Calculated results with some random noise added

* monoclinic HfO2 (space group P21/c), interstitial H next to interstitial N: approximate hybrid DFT (HSE06) (remark: H_i–N_i(-2) can rearrange into a lower defect; the host may rearrange around H_i–N_i(-2); the host may rearrange around H_i–N_i(-4); H_i–N_i(-4) may not be converged; H_i–N_i can rearrange into a lower defect) (2-/4-) transition level below the conduction band 0.93 eV
* diamond cubic Si, complex formed by a substitutional zinc dopant and interstitial hydrogen: approximate hybrid DFT (HSE06) binding energy of the complex for (Zn_Si–H_i)[-] formed from Zn_Si[2-] + H_i[+] (positive if bound) 1.37 eV
* monoclinic HfZrO4 (space group Pc, monoclinic), complex formed by a strontium atom occupying a hafnium lattice site and a tantalum atom occupying a hafnium lattice site, ordered mixed crystal: approximate hybrid DFT (HSE06) binding energy of the complex for neutral pair from neutral constituents (positive if bound) 3.69 eV
* 4H-SiC, complex formed by a magnesium atom occupying a silicon lattice site and a native carbon interstitial: approximate hybrid DFT (HSE06) (remark: Mg_Si–C_i can rearrange into a lower defect) binding energy of the complex for E_F = E_v + E_g/2 (positive if bound) 1.99 eV